# Values estimated by a neural network for possibly hypothetical materials

According to ML-r²SCAN, amorphous Si55Mg37B8 oxide (remark: a learned potential made the glass) has a static dielectric constant ε0 of 5.98.
According to ML-r²SCAN, the Al2O3/crystalline Ru3Hf interface (remark: a learned potential made the glass) has an unrelaxed W_sep of 2.95 J/m2.
At the ML-r²SCAN level, the (110) surface of Mg3Ta3Au4 (space group P4/mmm) shows an adsorption energy E_ads of F at the r2SCAN level of -2.39 eV.
At the ML-r2SCAN with HSE06's shift level, a-BSiHfZnOx (B:Si:Hf:Zn = 70:13:11:6) (remark: a learned potential made the glass; this method failed a lab check) shows an estimated E_Tauc of 6.58 eV.
According to ML-HSE06+SOC, the interface of Si0.03125Ge0.96875 with Si0.21875Ge0.6875Sn0.09375, coherently strained to (001)-oriented Si0.875Ge0.125 (remark: this method failed a lab check) has a valence band offset (Si0.03125Ge0.96875 relative to Si0.21875Ge0.6875Sn0.09375) of -0.03 eV.
According to ML-r²SCAN, Ta12Zn3Sb9C4 (space group #8) has a bulk modulus K of 96 GPa.
According to ML-r²SCAN, CdSe(0001) with an YAs overlayer has an interfacial energy of -0.64 J/m2.
At the ML-r2SCAN+rVV10 on a learned potential's paths level, Nb vacancy (V_Nb) diffusion in K2Na3NbSe3S4 (space group #14) (ion charge: 2, path: the easiest) shows an E_mig of 1.34 eV.